Properties predicted by machine learning for materials that may not exist.

With ML-DFT (r2SCAN), we obtain for CuCoY4 (F-43m) an E_form of -0.10 eV/atom.

Calculations on dimolybdenum nitride deposited on silicon(110), with interfacial Y with ML-DFT (r2SCAN) yield an energy per unit interface area of 0.27 J/m^2.

Calculations on the (10-10) surface of Cs2NiMo2Br10 (P63/mmc) (from the bulk band edges) with ML-r2SCAN+U+rVV10 yield a VBM depth below vacuum of 6.13 eV.

With an ML model of the study of adsorption in HSE06+D4 (starting from r2SCAN's structures), we obtain for a (110)-oriented surface of cadmium silicon arsenide (I-42d) an adsorption energy ΔE_S calculated with HSE06+D4 of -0.38 eV.

With ML-DFT (r2SCAN), we obtain for the neutral N vacancy in Ca2Na4N (P-3m1) (μ_N at the N-rich limit) a formation energy E_f of 2.15 eV.

With ML-DFT (r2SCAN), we obtain for Ga25TlSbAs25 (R3) an optical dielectric constant calculated with r2SCAN of 12.4.

Calculations on a neutral Cu vacancy in BaCuAs (I41md) (Cu-rich) with ML-DFT (r2SCAN) yield a formation energy E_f of 0.01 eV.

Calculations on the (110) surface of Er3Pd4In7 (C2/m) with ML-r2SCAN+rVV10 yield a surface energy per unit area of 1.28 J/m^2.

Calculations on single-layer WSSe (S side down) contacted by cobalt(0001) with ML-r2SCAN+rVV10 yield an ideal work of separation (unrelaxed) of 1.12 J/m^2.

With ML-DFT (r2SCAN), we obtain for Ge2CdSiTe2S2 (C2) a rigidity modulus of 14.2 GPa.

With an ML model of a learned potential, we obtain for amorphous Ge6S81Si13 a ρ of 1.88 g cm⁻³.

Calculations on an interstitial Co atom in barium titanium oxide (R3m) with an ML model of the study of a defect (r2SCAN, against HSE06's band edges, with one trapped carrier's self-interaction removed) (remark: further charges may be stable) yield a defect formation energy at mid-gap under the most favorable growth conditions of 2.56 eV.